Machine-learning estimates, not calculations

Formula & Theory & Remark & Work of separation [J/m²] \\
\hline
cubic ZnAl$_2$S$_4$(111) deposited on rhombohedral RbHoSe$_2$(0001) & surrogate r2SCAN+rVV10 & - & 0.82 \\
orthorhombic Ru$_4$Si$_3$(001) deposited on hexagonal YSi$_2$(10-10) & surrogate r2SCAN+rVV10 & - & 3.38 \\
W(100) [Im-3m] deposited on hexagonal Tm(10-11) & surrogate r2SCAN+rVV10 & - & 3.89 \\
P63mc CdSe(10-10) on P-3m1 Ge2Sb2Te5(0001) & surrogate r2SCAN+rVV10 & - & 0.33 \\
tetragonal NbBO$_4$(100) deposited on hexagonal K$_3$Bi(10-10) & surrogate r2SCAN+rVV10 & - & 0.69 \\
cubic Rh(111) deposited on cubic InP(110) & surrogate r2SCAN+rVV10 & this method failed a lab check: work of separation & 3.03 \\
tetragonal MnPd(001) deposited on cubic Ti$_2$C(100) & surrogate r2SCAN+rVV10 & - & 3.33 \\
tetragonal IrO$_2$(101) deposited on orthorhombic InGaN$_2$(010) [wurtzite (10-10)] & surrogate r2SCAN+rVV10 & this method failed a lab check: work of separation & 1.73 \\
cubic LaSn$_3$(110) deposited on monoclinic CaAl$_4$O$_7$(11-1) & surrogate r2SCAN+rVV10 & this method failed a lab check: work of separation & 1.4 \\
tetragonal CaHCl(001) deposited on orthorhombic Bi$_2$GeO$_5$(100) & surrogate r2SCAN+rVV10 & - & 0.57 \\
Ru(0001) deposited on AlF$_3$(10−10) & surrogate r2SCAN+rVV10 & this method failed a lab check: a work of adhesion's change between two substrates & 0.59 \\
hexagonal Ta$_2$AlC(0001) deposited on hexagonal NiSb(10-10) & surrogate r2SCAN+rVV10 & - & 3.27 \\
cubic Pd$_{13}$Te$_3$(100) deposited on cubic ZrRh$_3$(100) & surrogate r2SCAN+rVV10 & - & 3.93 \\
P-3m1 Ag2F(01-11) on Fm-3m Pd(110) & surrogate r2SCAN+rVV10 & - & 2.15 \\
cubic Mo(100) deposited on tetragonal ZnIn$_2$Se$_4$(100) & surrogate r2SCAN+rVV10 & this method failed a lab check: work of separation & 2.1 \\
cubic PdCu$_3$(100) deposited on monoclinic Ta$_2$Se$_3$(10-1) & surrogate r2SCAN+rVV10 & - & 1.35 \\